ML-hybrid DFT (HSE06) predicts that La2MgIrO6 (P21/c) has an estimated energy gap of 1.42 eV.
ML-DFT (r2SCAN) predicts that tetragonal TaV5Ir2 (P4/m) has a rigidity modulus of 125 GPa.
ML-r²SCAN+rVV10 with HSE06 band edges gives the TiS2/single-layer MoSi2N4 junction (remark: this method failed a lab check) a Φ_Bn of 1.94 eV.
ML-DFT (r2SCAN) gives hexagonal BaIr3Sn2 (P6/mmm) a ħω_p of 4.81 eV.
ML-r²SCAN+rVV10 predicts that a Fm-3m Al(111)/I41/amd TbVO4(100) stack (remark: this method failed a lab check) has a work of separation per unit area of 0.86 J m-2.
ML-hybrid DFT (HSE06) predicts that tetragonal Sr3Lu2O6 (I4/mmm) has an estimated energy gap of 4.09 eV.
ML-DFT (r2SCAN) gives orthorhombic Sr4Ca2Cd6Cu3P9 (P222) an ε(0) of 21.1.
ML-r²SCAN+rVV10 predicts that a-Te0.68Ge0.25Ag0.07 (remark: a learned potential made the glass) has a modulus of elasticity in tension of 25.0 GPa.